Neural-network predictions for materials that may not exist (not first-principles results):

crystal  symmetry  system  functional  remark  result
cubic CeO2(111)/orthorhombic LaYO3(110) heterostructure  -  -  ML-r²SCAN+rVV10 with HSE06 band edges  -  valence offset (film less substrate) -0.50 eV
a-Ta0.9La0.1O1.75N0.44 in contact with GaP  -  -  ML-r²SCAN with hybrid band edges  a learned potential made the glass; this method failed a lab check  electron barrier 0.41 eV
orthorhombic AlIrCa(011)  Pbcm, orthorhombic  -  ML-r2SCAN  -  work function 2.88 eV
hexagonal RuAu2Te3  P63/mmc, hexagonal  interchange of one Au atom and one Ru atom, charge: 0  ML-r2SCAN  -  energy to exchange two nearby atoms 1.75 eV
trigonal Sb2B3N3TeI  P321, trigonal  -  ML-r²SCAN+rVV10  -  electron effective mass 0.40 m_e
tetragonal Al2VTi  I4/mmm, tetragonal  -  ML-r2SCAN  -  estimated band gap 0.00 eV
amorphous Al62Si24La14 oxynitride with 34% N  -  -  ML-HSE06  a learned potential made the glass  estimated gap with tail states 4.12 eV
Th2Cr2C3  C2/m  -  ML-r2SCAN  -  formation energy -0.29 eV/atom